Estimates from a network trained on simulations for known or invented materials (not first-principles results)

InAsSb (Sb fraction 0.25)/InAs interface, coherently strained to (001)-oriented InP by ML-HSE06 with spin–orbit coupling (remark: this method failed a lab check) -> conduction-band offset (InAs minus InAs0.75Sb0.25) -0.08 eV
In0.875Ga0.125As0.8125P0.1875/In0.125Al0.75Ga0.125As interface, coherently strained to (110)-oriented GaSb by ML-HSE06 with spin–orbit coupling (remark: this method failed a lab check) -> conduction-band offset (In0.125Al0.75Ga0.125As minus In0.875Ga0.125As0.8125P0.1875) 0.68 eV
Zn0.625Mg0.375S0.9375Te0.0625/CdS0.75Se0.25 on InP(110) by ML-HSE06 with spin–orbit coupling (remark: this method failed a lab check) -> conduction-band offset (CdS0.75Se0.25 minus Zn0.625Mg0.375S0.9375Te0.0625) -0.64 eV
AlGaP (Al fraction 0.9375)/In0.125Al0.6875Ga0.1875As0.875P0.125 interface, coherently strained to (001)-oriented Si0.875Ge0.125 by ML-HSE06 with spin–orbit coupling (remark: this method failed a lab check) -> conduction-band offset (In0.125Al0.6875Ga0.1875As0.875P0.125 minus Al0.9375Ga0.0625P) 0.31 eV
GaAs/Zn0.3125Cd0.25Mg0.4375S interface, coherently strained to (001)-oriented MgS by ML-HSE06 with spin–orbit coupling (remark: this method failed a lab check) -> conduction-band offset (Zn0.3125Cd0.25Mg0.4375S minus GaAs) 0.08 eV
In0.5625Ga0.4375As/Al0.625Ga0.375As0.3125Sb0.6875 on InP(001) by ML-HSE06 with spin–orbit coupling (remark: this method failed a lab check) -> conduction-band offset (Al0.625Ga0.375As0.3125Sb0.6875 minus In0.5625Ga0.4375As) 1.03 eV
Al0.8125Ga0.1875As0.6875P0.3125/In0.1875Al0.8125As0.5625P0.4375 interface, coherently strained to (001)-oriented GaAs by ML-HSE06 with spin–orbit coupling (remark: this method failed a lab check) -> conduction-band offset (In0.1875Al0.8125As0.5625P0.4375 minus Al0.8125Ga0.1875As0.6875P0.3125) 0.00 eV
Al0.3125Ga0.6875As0.5Sb0.5/Al0.3125Ga0.6875P0.125Sb0.875 on In0.125Ga0.875As(001) by ML-HSE06 with spin–orbit coupling (remark: this method failed a lab check) -> conduction-band offset (Al0.3125Ga0.6875P0.125Sb0.875 minus Al0.3125Ga0.6875As0.5Sb0.5) -0.14 eV
AlGaSb (Al fraction 0.1875)/MgSeTe (Te fraction 0.375) interface, coherently strained to (001)-oriented GaSb by ML-HSE06 with spin–orbit coupling (remark: this method failed a lab check) -> conduction-band offset (MgSe0.625Te0.375 minus Al0.1875Ga0.8125Sb) 0.26 eV
AlGaN (Al fraction 0.875)/In0.0625Al0.8125Ga0.125N interface, coherently strained to (0001)-oriented GaN by ML-HSE06 with spin–orbit coupling (remark: this method failed a lab check) -> conduction-band offset (In0.0625Al0.8125Ga0.125N minus Al0.875Ga0.125N) -0.35 eV
Al0.6875Ga0.3125As/In0.5625Al0.4375P on GaSb(001) by ML-HSE06 with spin–orbit coupling (remark: this method failed a lab check) -> conduction-band offset (In0.5625Al0.4375P minus Al0.6875Ga0.3125As) 0.04 eV
In0.375Al0.4375Ga0.1875Sb/AlSb on In0.75Al0.25As(001) by ML-HSE06 with spin–orbit coupling (remark: this method failed a lab check) -> conduction-band offset (AlSb minus In0.375Al0.4375Ga0.1875Sb) 0.03 eV